Machine-learning estimates, not calculations

Compound & Theory & Work of separation (WoS) [J/m²] \\
\hline
SnO$_{2}$(110)/NaBr(100) junction & ML-predicted r2SCAN+rVV10 & 0.62 \\
PdGa(111)/Ti$_{2}$N(110) junction & ML-predicted r2SCAN+rVV10 & 4.23 \\